# A fitted model's guesses for possibly hypothetical materials (not first-principles results)

Within ML-r2SCAN, crystalline Ti3VN4 in contact with zirconia, interfacial oxygen 2 nm⁻² (remark: a learned potential made the glass) is found to have a work of adhesion W_ad for rigid separation of 3.35 J/m2.

Within ML-r2SCAN, crystalline Ir3Mg in contact with hafnium silicate (remark: a learned potential made the glass) is found to have a work of adhesion W_ad for rigid separation of 1.81 J/m2.

largely disordered Sr3Tl in contact with zirconia was studied in ML-r2SCAN (remark: a learned potential made the glass), where its work of adhesion W_ad for rigid separation equals 3.27 J/m2.

crystalline Pd3Cr in contact with hafnium silicate was studied in ML-r2SCAN (remark: a learned potential made the glass), where its work of adhesion W_ad for rigid separation equals 1.11 J/m2.

crystalline TlAg in contact with zirconia, interfacial oxygen 7 nm⁻² was studied in ML-r2SCAN (remark: a learned potential made the glass), where its work of adhesion W_ad for rigid separation equals 2.74 J/m2.

Within ML-r2SCAN, crystalline TiAlN2 on amorphous HfSiO4 (remark: a learned potential made the glass) is found to have a work of adhesion W_ad for rigid separation of 1.42 J/m2.

largely disordered ScLu in contact with zirconia was studied in ML-r2SCAN (remark: a learned potential made the glass), where its work of adhesion W_ad for rigid separation equals 5.37 J/m2.

YSi3 in contact with hafnium oxide was studied in ML-r2SCAN (remark: a learned potential made the glass), where its work of adhesion W_ad for rigid separation equals 2.04 J/m2.

crystalline SrNbN2 on amorphous Al2O3 with 4.5 O/nm² between them was studied in ML-r2SCAN (remark: a learned potential made the glass), where its work of adhesion W_ad for rigid separation equals 3.48 J/m2.

Ru3Pt on amorphous ZrO2 with 7 O/nm² between them was studied in ML-r2SCAN (remark: a learned potential made the glass), where its work of adhesion W_ad for rigid separation equals 2.01 J/m2.

crystalline TiZr in contact with silica was studied in ML-r2SCAN (remark: a learned potential made the glass), where its work of adhesion W_ad for rigid separation equals 3.54 J/m2.

Within ML-r2SCAN, W3Pt on amorphous HfSiO4 with 7 O/nm² between them (remark: a learned potential made the glass) is found to have a work of adhesion W_ad for rigid separation of 1.22 J/m2.